crystal & symmetry & functional & plasma frequency [eV] \\
\hline
AgOS & P2/m & ML-r²SCAN & 3.1 \\